Q: What does ML-r2SCAN+rVV10 with HSE06 band edges give for ZrN(100) on a Ba3In2O6(001) substrate (remark: this method failed a lab check)?
A: The n-SBH is -0.44 eV.

Task: estimate the ML-r2SCAN+rVV10 with HSE06 band edges result for MgNi(111) (Pm-3m) on a BeS(110) substrate (remark: this method failed a lab check).
Answer: n-SBH 1.49 eV

Q: What does ML-r2SCAN+rVV10 with HSE06 band edges give for P63/mmc Ti3Al(10-10) on C2/c Y2SiO5(10-1) (remark: this method failed a lab check)?
A: The n-SBH is 1.52 eV.

Task: estimate the ML-r2SCAN+rVV10 with HSE06 band edges result for Fm-3m DyH2(111) on F-43m InP(100) (remark: this method failed a lab check; 4f levels left out).
Answer: n-SBH 0.29 eV